Neural-network predictions (not simulated directly).

a-Si₀.₆₉La₀.₃₁O₁.₇₁N₀.₀₉ by ML-HSE06 (remark: a learned potential made the glass) => predicted electronic gap counting tail states 5.18 eV
amorphous S42Sb8As34Te16 by ML-r2SCAN+D3 (remark: a learned potential made the glass) => predicted E_g excluding tail states 1.53 eV
amorphous As21Si5Se65Te9 by ML-r2SCAN+D3 (remark: a learned potential made the glass) => predicted E_g excluding tail states 1.56 eV
a-(Sc₂O₃)₀.₃₈₇(Al₂O₃)₀.₂₉₄(SiO₂)₀.₃₁₉ by ML-HSE06 (remark: a learned potential made the glass) => predicted electronic gap counting tail states 5.41 eV
a-(MgO)₀.₅₈₉(SiO₂)₀.₃₉₆(Al₂O₃)₀.₀₁₅ by ML-r²SCAN (remark: a learned potential made the glass) => predicted electronic gap counting tail states 4.16 eV
a-MgO₀.₇₆N₀.₁₆ by ML-HSE06 (remark: a learned potential made the glass) => predicted electronic gap counting tail states 3.05 eV
a-Ga₉Ge₁₃Sb₁₇Se₆₁ (at.%) by ML-HSE06 (remark: a learned potential made the glass) => predicted E_g excluding tail states 2.19 eV
a-Ge₅₀As₄₈Te₂ (at.%) by ML-HSE06 (remark: a learned potential made the glass) => predicted E_g excluding tail states 1.54 eV